Rough figures, taken from calculations and perturbed at random

zinc blende Si0.5Ge0.5, phosphorus-gallium pair (P_Ge–Ga_Si), ordered alloy by approximate HSE06 => binding energy for n-type limit, E_F = E_c (energy released on pairing) 0.6 eV